Surrogate-model predictions

HfSiO4 [I41/amd], As interstitial in charge state +5, zircon-type by ML-estimated r2SCAN → long-range migration barrier 1.49 eV
zinc-blende InP, complex of Sb occupying one In site and the P monovacancy at nearest-neighbour separation by ML-predicted HSE06 (remark: shallow levels aren't counted) → 0/-1 ionization level above the VBM 1.32 eV
β-Ga2O3, Te-on-O substitution directly beside Zr at a site normally held by Ga by surrogate HSE06 → binding energy with pair and constituents neutral -0.23 eV
InGaZnO4 [P2/m], Sr replacing a Zn atom paired with a Mn interstitial, an ordered alloy by estimated HSE06 (remark: shallow levels aren't counted) → (+4/+3) level measured from the valence band maximum 0.42 eV
monoclinic HfO2 [P21/c], Mg on Hf's site next to Mo on Hf's site by surrogate HSE06 → binding energy (positive if they attract) (Fermi level at mid-gap) 0.9 eV
θ-Al2O3 [C2/m], Mg at a site normally held by Al adjacent to interstitial Co by estimated HSE06 → binding energy (positive if they attract) (Mg_Al(-1) + Co_i(0) → Mg_Al–Co_i(-1)) 0.35 eV
HfZrO4 [Pc], Fe on Zr's site next to Lu on Hf's site, an ordered alloy by ML-predicted HSE06 → complex binding energy, Fe_Zr(+1) + Lu_Hf(0) → Fe_Zr–Lu_Hf(+1) 0.38 eV
ZB GaAs, Ga-on-As substitution in the first coordination shell of the W_Ga substitutional defect by ML-estimated HSE06 → pair binding energy for a Fermi level at mid-gap 1.95 eV